Formula, Symmetry, Case, Theory, Remark, Result
FInO3Te, P21/c, at 300 K, ML-r2SCAN+rVV10, -, isotopically pure lattice thermal conductivity 4 W/(m K)
NiAl(110) on ZnO(10−10) (wurtzite structure), -, -, ML-r2SCAN+rVV10 with HSE06 band edges, -, electron barrier -0.1 eV
amorphous GaO1.29N0.14/ML MoS2 stack, -, -, ML-r2SCAN with hybrid band edges, a learned potential made the glass; this method failed a lab check, electron barrier 0.2 eV
NaS5Sb4, Immm, (010) surface, ML-DFT (r2SCAN), -, work function 4.3 eV
Gd7InNb8O32, C2, -, ML-DFT (r2SCAN), -, shear modulus 56 GPa
amorphous Ge0.47Ti0.24W0.2Nb0.09O2.245, -, -, ML-r2SCAN+rVV10, a learned potential made the glass, density 4.2 g/cm³
InIrLa8Pt2, Cmmm, -, ML-DFT (r2SCAN), -, plasma frequency 2.2 eV
ZrGa2 on CdTe(110), -, -, ML-r2SCAN with HSE06 band edges, this method failed a lab check, electron barrier 0.1 eV
CrS4Sb, C2/m, Cr-site As, ML-hybrid DFT (HSE06), further charges may be stable, transition level above valence band (+1/0) 0.9 eV
Al2N3Sc4, R-3m, -, ML-DFT (r2SCAN), -, energy of formation -1.5 eV per atom
Tm in contact with ZnO(0001), -, -, ML-r2SCAN with HSE06 band edges, this method failed a lab check; 4f levels left out, electron barrier 0.1 eV
interface between Cr(110) and YOF(0001), -, -, ML-r2SCAN+rVV10, this method failed a lab check, work of separation 0.6 J/m²
Ba4In2Se5Te2, P4/mbm, Te-site N, ML-hybrid DFT (HSE06), further charges may be stable, transition level above valence band (0/-1) 1.3 eV
Y2Mg3Ni5, P2/m, -, ML-DFT (r2SCAN), -, resistivity at 300 K 23 μΩ cm
NaNbO2, P63/mmc, (0001) surface, ML-DFT (r2SCAN), -, ionization potential 2.6 eV
crystalline TaZnN2 on amorphous HfSiO4, -, -, ML-DFT (r2SCAN), a learned potential made the glass, unrelaxed work of separation 1.1 J/m²
Cu5MnSn2, P4/mmm, -, ML-DFT (r2SCAN), -, energy of formation 0.0 eV per atom
Fr2GeHgTe4, I-42m, -, ML-r2SCAN+rVV10, -, hole mass 0.9 m_e
Ta3CS3, P21/m, -, ML-DFT (r2SCAN), -, shear modulus 80 GPa
GeNi9, Amm2, (110) surface, ML-DFT (r2SCAN), -, surface energy 2.1 J/m²
Sr2PtO4, Pbam, -, ML-DFT (r2SCAN), -, mean linear thermal expansion at 300 K 10 ppm/K
"β-Al1.25In0.5Ga0.25O3/β-Al0.5Ga1.5O3 heterostructure, (−201) orientation, at the in-plane lattice constant of β-Al0.25In0.25Ga1.5O3", -, -, an ML model of a dielectric-dependent hybrid+SOC, this method failed a lab check, electron barrier from the first layer into the second -0.4 eV
CuPo2TaTe4, P-42m, -, ML-r2SCAN+rVV10, -, mean lattice thermal conductivity with one isotope of each element at 300 K by the Boltzmann equation in r2SCAN 1.9 W/(m K)
monolayer h-BN on Bi(0001), -, -, ML-r2SCAN+rVV10 with HSE06 band edges, this method failed a lab check, electron barrier 2.8 eV
CoLaNa4O5, Cmcm, -, ML-hybrid DFT (HSE06), -, electronic permittivity 3.3
MgTe/In0.4375Al0.5625As0.125Sb0.875 on CdTe(110), -, -, ML-HSE06+SOC, this method failed a lab check, hole barrier from the first layer into the second -1.4 eV
AlFe3Tb2, R-3m, -, ML-DFT (r2SCAN), -, bulk modulus 86 GPa
GeSc4Se3, P4/mmm, -, ML-DFT (r2SCAN), -, resistivity at 300 K 29 μΩ cm
bilayer VRhTe4, -, -, ML-r2SCAN+rVV10, this method failed a lab check, work of separation 0.42 J/m²
amorphous Ga0.01As0.14Sb0.15Te0.7, -, -, an ML model of a learned potential, -, density 5.8 g/cm³
amorphous Sc0.52Ti0.39Si0.09O1.74, -, -, ML-r2SCAN+rVV10, a learned potential made the glass, Young's modulus 124 GPa
"amorphous SiO2/HfO2 with a mixed-oxide dipole layer (50% Gd, 50% Mo)", -, -, ML-DFT (r2SCAN), a learned potential made the glass; this method failed a lab check; the HfO2 is largely crystalline, threshold shift -0.28 V